ML estimates (not first-principles results).

[ML-HSE06 + SOC] In0.4375Ga0.5625As/In0.3125Ga0.6875As0.3125P0.6875 on GaAs(001) (remark: this method failed a lab check): VBO (In0.4375Ga0.5625As relative to In0.3125Ga0.6875As0.3125P0.6875) = 0.4 eV
[ML-r2SCAN, quasi-harmonic to first order] rhombohedral LaTa2Fe9 in R-3m: mean linear thermal expansion coefficient at 300 K from r2SCAN = 9 ppm/°C
[ML-r2SCAN meta-GGA] rhombohedral C21H17N in R-3m, (01-12) surface plane, from the bulk band edges: VBM depth below vacuum = 5.1 eV
[ML-r2SCAN meta-GGA] cubic PtZn in Pm-3m, Pt–Zn exchange defect, charge: 0: antisite pair formation energy (nearby sites) = 1.8 eV
[ML-r2SCAN meta-GGA] orthorhombic Mg8Rh2Zn in Imm2: shear modulus μ = 28 GPa
[ML-r2SCAN on a learned potential's paths] cubic Ni11Os4 in Fm-3m, diffusion of interstitial Ni, path: the easiest: diffusion energy barrier = 0.6 eV
[ML-r2SCAN+rVV10] monoclinic Ag2SnSe2S in Cc, (110) surface plane: surface energy = 0.4 J/m²
[ML-r2SCAN+rVV10] a-Si47Te47Se6 (remark: a learned potential made the glass): Young's modulus = 26 GPa
[ML-r2SCAN meta-GGA] diamond(111)/ReO3 interface: energy per unit interface area = 1.9 J/m²
[ML-r2SCAN meta-GGA] trigonal EuF3 in P-3c1, (10-10) surface plane, from the bulk band edges: VBM depth below vacuum = 8.0 eV
[ML-DFT (PBEsol)] hexagonal La2AsSe in P63/mmc, (10-10) surface plane: vacuum work function = 3.1 eV
[ML-r2SCAN+rVV10] RbH(100) (Fm-3m) deposited on CaMg2Bi2(0001) (P-3m1) (remark: this method failed a lab check): interfacial work of separation = 0.6 J/m²
[ML-r2SCAN meta-GGA] LiLa(CN2)2 in I422, (101) surface: VBM depth below vacuum = 5.4 eV
[ML-r2SCAN with hybrid band edges] GaN–amorphous Ti0.7Nb0.3O2.15 interface (remark: a learned potential made the glass; this method failed a lab check): conduction band discontinuity (Ti0.7Nb0.3O2.15 relative to GaN) = 0.7 eV
[ML-r2SCAN+rVV10] amorphous Zn47Ga28Ti25 oxide (remark: a learned potential made the glass): density ρ = 5.0 g/cc
[ML-r2SCAN meta-GGA] YNi3 in Pm-3m: shear modulus μ = 52 GPa